Calculated results with some random noise added

Within approximate r2SCAN, the Ta interstitial with charge +5 in InGaZnO4 (P2/m) (ordered crystalline) (remark: The r2SCAN search in the smaller supercell gave a path whose top lies 0.4 eV above this path's highest saddle in that same cell; In r2SCAN a form with the displaced host atom further from the guest, or the host further rearranged, lies up to 1.2 eV below the lowest compact form) is found to have a migration barrier (along [0 1 0]) of 1.99 eV. Interstitial Fe atoms in the +1 charge state in GaN (wurtzite, unpaired electrons: 3) was studied in approximate r2SCAN, where its diffusion barrier (within the (0 0 1) plane) equals 0.65 eV. The Si-on-Ga substitution next to the N-on-O substitution in monoclinic Ga2O3 was studied in approximate HSE06 (remark: N_O–Si_Ga(+5) is lower with its parts further apart; N_O–Si_Ga(+5) has rearranged away from the named sites; the host may rearrange around N_O–Si_Ga(+5); N_O–Si_Ga(+5) may not be converged), where its +5/+2 level, VBM-referenced equals 0.96 eV. Within approximate HSE06, a complex of Ca replacing an Al atom and a V_Al vacancy in α-Al2O3 (R-3c) (remark: Ca_Al–v_Al(-1) can rearrange into a lower defect; Ca_Al–v_Al can rearrange into a lower defect) is found to have a transition level for -1/-2 relative to the VBM of 1.43 eV. Substitutional Si on the Sb site with a single Te atom replacing Sb as its nearest neighbour in zinc-blende GaSb was studied in approximate HSE06, where its E_B (neutral) equals 1.15 eV. The +2 state of Co atom at an interstitial site in monoclinic HfO2 (unpaired electrons: 1) was studied in approximate HSE06 (remark: If the spin changes on the way, to 3 unpaired electrons, the barrier in r2SCAN could be as low as 3.10 eV; If the spin changes on the way, to 3 unpaired electrons, the barrier in HSE06 could be as low as 2.89 eV), where its hopping barrier for long-range diffusion (along [1 0 1]) equals 3.53 eV. Within approximate HSE06, a complex of phosphorus at a silicon site and a silicon vacancy in 3C-SiC (F-43m) (remark: P_Si–v_Si can rearrange into a lower defect; v_Si can rearrange into a lower defect) is found to have a binding energy (positive if they attract) (between neutral defects) of 1.8 eV. Within approximate HSE06, Ru(i) in the +1 charge state in ZrO2 (monoclinic, unpaired electrons: 1) is found to have a diffusion barrier (within the (1 0 0) plane) of 3.33 eV. Sn on interstitial sites with charge 0 in Y2O3 (bixbyite) was studied in approximate r2SCAN (remark: The lowest form's or the saddle's largest moves, in the smaller cell and then in HSE06, add up to over 0.8 Å, so HSE06's value is less sure), where its migration barrier (in all three dimensions) equals 1.42 eV. Within approximate HSE06, a Sr_La substitution beside Al at a La site in A-La2O3 (remark: the host may rearrange around Al_La–Sr_La(+1)) is found to have a ε(+1/0) measured down from the conduction band edge of 4.35 eV. Interstitial Li adjacent to one Au atom in place of a host Si atom in diamond cubic Si was studied in approximate HSE06, where its complex binding energy with E_F at the valence band's top equals -0.03 eV. P at a site normally held by Ge paired with the Bi-on-Ge substitution at nearest-neighbour distance in germanium was studied in approximate HSE06, where its binding energy (Fermi level at the valence band's top) equals -0.37 eV. Within approximate HSE06, Al on the Sn sublattice with the O vacancy as its nearest neighbour in rutile SnO2 (P42/mnm) is found to have an association energy for Al_Sn(-1) + v_O(+2) → Al_Sn–v_O(+1) of 1.48 eV. La on Hf's site next to Ti on Hf's site in HfZrO4 (Pc) (an ordered alloy) was studied in approximate HSE06 (remark: the host may rearrange around La_Hf–Ti_Hf(+1); the host may rearrange around La_Hf–Ti_Hf(+2)), where its transition level above valence band (+2/+1) equals 0.74 eV. Within approximate HSE06, a nearest-neighbor pair of a titanium atom occupying a silicon site and a Mg_Si substitution in β-Si3N4 (P63/m) is found to have a (-1/-2) level measured from the valence band maximum of 1.45 eV. Y on Al's site next to a vacancy of N in wurtzite AlN was studied in approximate HSE06, where its energy of the +3/+2 transition above the valence band top equals 1.27 eV. Within approximate HSE06, Fe atom at an interstitial site in charge state 0 in zinc-blende ZnTe (unpaired electrons: 2) (remark: The search reached its limit of time before it had tried every likely hop, so a lower path is likelier than usual; By HSE06's final energies the form with 4 unpaired electrons is 0.06 eV lower, but its own barrier failed a test) is found to have a hopping barrier for long-range diffusion (in all three dimensions) of 0.21 eV. P on Si's site next to P on Si's site in sinoite (Si2N2O) was studied in approximate HSE06, where its binding energy of the +2 complex equals -1.15 eV. P on Te's site in zinc-blende CdTe was studied in approximate HSE06 (remark: the host may rearrange around P_Te(+1)), where its +1/-1 level below the conduction band minimum equals 1.08 eV. Interstitial Cl diffusion in In2O3 (Ia-3) (bixbyite, charge -1) was studied in approximate r2SCAN, where its diffusion barrier (in all three dimensions) equals 1.82 eV. The interstitial H atom carrying total charge -1 in GaP (zinc-blende) was studied in approximate r2SCAN, where its energy barrier for diffusion (excluding formation) (in all three dimensions) equals 0.4 eV. B_i(-1) in MoS2 (P63/mmc) (bulk 2H) was studied in approximate r2SCAN, where its hopping barrier for long-range diffusion (within the (0 0 1) plane) equals 1.24 eV. Within approximate HSE06, In on Sn's site next to In on Sn's site in α-SnO (P4/nmm) is found to have a pair binding energy (In_Sn(-1) + In_Sn(-1) + h⁺ → In_Sn–In_Sn(-1)) of 0.18 eV. A nearest-neighbor pair of Zn on the Ga site and As on the Ga site in zinc-blende GaAs was studied in approximate HSE06, where its charge-neutral pair binding energy equals 1.34 eV.